Crystal & Symmetry & Case & Theory & Remark & Result \\
\hline
Zr6FeY2 & No. 189 & - & ML-r2SCAN & - & modulus of rigidity 33.8 GPa \\
amorphous Ga23Ge11Se66 & - & - & ML-r2SCAN with HSE06's shift & a learned potential made the glass; this method failed a lab check & predicted optical band gap E_g from the Tauc plot 1.59 eV \\
interface of Si with Si0.78125Ge0.21875 on a (001) Si0.875Sn0.125 substrate & - & - & ML-HSE06 + spin-orbit coupling & this method failed a lab check & hole barrier from Si into Si0.78125Ge0.21875 -0.10 eV \\
Ca4LuZr3Si12 & Pmma & - & ML-r2SCAN & - & plasma frequency 2.84 eV \\
Th2PdC2 & No. 139 & - & ML-r2SCAN & - & plasma energy ħω_p (r2SCAN) 2.97 eV \\
amorphous germanium-antimony-selenium (13 at.% Ge, 10 at.% Sb and 77 at.% Se) & - & - & ML-r2SCAN+rVV10 & a learned potential made the glass & ΔE_f -0.09 eV/atom \\
P21/m HfSe3(001) on I-42d CuGaSe2(101) & - & - & ML-r2SCAN+rVV10 with HSE06 band edges & - & hole barrier from HfSe3 into CuGaSe2 -0.23 eV \\
Ba3Zr electrode on a-ZrO2, interfacial oxygen 7 nm⁻² & - & - & ML-r2SCAN & a learned potential made the glass; this method failed a lab check & effective work function 3.49 eV \\
Al0.3125Ga0.6875As0.875P0.125/In0.25Al0.75P on GaAs(001) & - & - & ML-HSE06 + spin-orbit coupling & this method failed a lab check & electron barrier from Al0.3125Ga0.6875As0.875P0.125 into In0.25Al0.75P -0.38 eV \\
LiCu(TeO4)F & No. 15 & - & ML-r2SCAN and HSE06 & - & low-frequency dielectric constant 10.1 \\
NaLaNiWO6 & No. 11 & - & ML-r2SCAN+U & - & electron effective mass m* 5.8 mₑ \\
Cu2Zr2O5 & No. 2 & - & ML-HSE06 & - & optical dielectric constant 4.65 \\
AcAu2 & No. 225 & - & ML-r2SCAN & - & plasma frequency 5.14 eV \\
CaAgInSe3 & No. 8 & - & ML-r2SCAN+rVV10 & - & hole effective mass m_h* 0.91 mₑ \\
ScNiRuGa & No. 62 & - & ML-r2SCAN & - & bulk modulus B_0 160 GPa \\
SrCaSi(001) (Pnma) on BN(0001) (P6_3/mmc) & - & - & ML-r2SCAN+rVV10 & this method failed a lab check & separation work 0.30 J/m² \\
Cs4NaIn3Sb10 & No. 159 & - & ML-r2SCAN+rVV10 & - & electron effective mass m* 0.29 mₑ \\
TlPdVS4 & No. 74 & (011) face & ML-r2SCAN & - & WF 4.86 eV \\
LaZn4O2F7 & No. 70 & - & ML-HSE06 & - & optical dielectric constant 2.74 \\
PbTi0.25Ge0.75O3/Sr0.5Pb0.5SnO3 on PbHfO3(001) & - & - & an ML model of a dielectric-dependent hybrid + spin-orbit coupling & this method failed a lab check & electron barrier from PbTi0.25Ge0.75O3 into Sr0.5Pb0.5SnO3 0.38 eV \\
Y4Zr3O12 & No. 147 & - & ML-r2SCAN & - & ΔE_f -3.81 eV/atom \\
Cu2SiSe2S & No. 36 & - & ML-r2SCAN+rVV10, quasi-harmonic to first order & - & α_V/3 at 300 K (r2SCAN) 10.3 ×10⁻⁶ K⁻¹ \\
SiO2(100) (P4_12_12)/Sm2O2Te(103) (I4/mmm) interface & - & - & ML-r2SCAN+rVV10 with HSE06 band edges & 4f levels left out & hole barrier from SiO2 into Sm2O2Te -3.75 eV \\
AcP3O9 & No. 20 & (110) face & ML-r2SCAN & - & surface energy γ 0.61 J/m² \\
ScTl2InSnS6 & No. 2 & - & ML-r2SCAN+rVV10 & - & hole effective mass m_h* 0.69 mₑ \\
interface of Ge0.9375Sn0.0625 with GaAs on a (110) GaP substrate & - & - & ML-HSE06 + spin-orbit coupling & this method failed a lab check & electron barrier from Ge0.9375Sn0.0625 into GaAs 0.41 eV \\
InP(001)/Ta3Sb interface & - & - & ML-r2SCAN & - & interfacial energy per unit area (γ_int) 0.43 J/m² \\
RbPbPSe4 & No. 12 & - & ML-r2SCAN+rVV10, averaged at 300 K & - & avg. m_h* 1.20 mₑ \\
BeTe(001)/ZrRuSi interface & - & - & ML-r2SCAN & - & interfacial energy per unit area (γ_int) 0.84 J/m² \\
CoAs2 & P21/c & (010) surface, from the bulk band edges & ML-HSE06 & - & valence band maximum below the vacuum level 5.45 eV \\
Zn & P63/mmc & dilute S solute & ML-r2SCAN & - & enthalpy of dissolution of the solute from its elemental form 0.67 eV \\
Sr3Co(CN)3 & No. 176 & O on the N site, growth conditions giving the lowest defect formation energy & ML-r2SCAN with HSE06 band edges & further charges may be stable & formation energy for E_F in the middle of the band gap 2.10 eV \\